Estimates from a network trained on simulations for real and hypothetical materials (not simulated directly):

Q: What does ML-DFT-r2SCAN give for a-La2O3–SiO2–MgO (29.9 mol% La2O3, 36.4 mol% SiO2, 33.8 mol% MgO) (remark: a learned potential made the glass)?
A: The predicted gap with tail states is 4.26 eV.

Q: What does ML-r²SCAN+rVV10 with HSE06 band edges give for a hexagonal close-packed Os(0001) contact to rhombohedral CaPdF6(01-12) (remark: this method failed a lab check)?
A: The electron barrier is 0.87 eV.

Task: estimate the ML-DFT-HSE06 result for KBaHfTaO6 (P4/nmm, #129).
Answer: predicted band gap 4.15 eV

Task: estimate the ML-HSE06 with spin–orbit coupling result for the InxAl1−xN (x = 0.125)/AlxGa1−xN (x = 0.5625) interface on a (0001) ZnO substrate (remark: this method failed a lab check).
Answer: electron barrier from the first layer into the second -0.03 eV

Task: estimate the ML-DFT-r2SCAN result for the neutral point defect Vac_Mg in HfMgP2 (P3m1, #156) (Mg-rich).
Answer: formation energy 3.23 eV

Q: What does ML-r²SCAN+rVV10 give for amorphous Pb54B46 oxide (remark: a learned potential made the glass)?
A: The formation energy is -1.94 eV/atom.

Task: estimate the ML-DFT-r2SCAN result for Li2IBr·2H2O (Pmm2, #25).
Answer: mean lattice thermal conductivity with one isotope of each element at 300 K by the Boltzmann equation in r2SCAN 1.72 W/(m K)

Task: estimate the ML-HSE06 with spin–orbit coupling result for the Si1−xGex (x = 0.875)/In0.25Al0.75As0.5625Sb0.4375 interface on a (001) GaSb substrate (remark: this method failed a lab check).
Answer: hole barrier from the first layer into the second 0.71 eV

Task: estimate the ML-r²SCAN, quasi-harmonic to first order result for ThCaAu2InSn (P-4m2, #115).
Answer: mean linear thermal expansion at 300 K by r2SCAN 11.9 10⁻⁶/K

Task: estimate the ML-DFT-r2SCAN result for the (110) facet of ordered Ga0.75Al0.25Sb (I-42m, #121) (from the bulk band edges).
Answer: ionization potential 4.76 eV

Q: What does an ML model of a dielectric-dependent hybrid with spin–orbit coupling give for NaSbO3/LaAlO3 on NaNbO3(001) (remark: this method failed a lab check)?
A: The hole barrier from the first layer into the second is -0.88 eV.

Q: What does ML-DFT-r2SCAN give for amorphous Si59Li27Sc14 oxide (remark: a learned potential made the glass)?
A: The static dielectric constant is 6.54.